crystal, symmetry, functional, R at λ = 650 nm [%]
rhombohedral Ga₂Au₄MgBa, "R3̄m, rhombohedral", ML-DFT (r2SCAN), 71
orthorhombic Mg₆Au₃Cu₂, "Cmmm, orthorhombic", ML-DFT (r2SCAN), 81
YbH2V2F7, C2/c, ML-DFT (r2SCAN), 6
tetragonal Pt₂Os₂Sc, "I4/mmm, tetragonal", ML-DFT (r2SCAN), 62
BaAg5, R32, ML-DFT (r2SCAN), 70
triclinic Al₂Ni₄Y₂La, "P1, triclinic", ML-DFT (r2SCAN), 57
monoclinic Ni₂TmB₂, "C2/c, monoclinic", ML-DFT (r2SCAN), 53
tetragonal NbHo₂O₂, "I4/mmm, tetragonal", ML-DFT (r2SCAN), 51
hexagonal SnLaCa, "P6₃/mmc, hexagonal", ML-DFT (r2SCAN), 45
monoclinic Ir₂Ni₁₁VTa₂, "P2₁, monoclinic", ML-DFT (r2SCAN), 63
monoclinic Zr₂Hf₂N₃, "C2/m, monoclinic", ML-DFT (r2SCAN), 53
TiNb5Ni10C4, P4/m, ML-DFT (r2SCAN), 56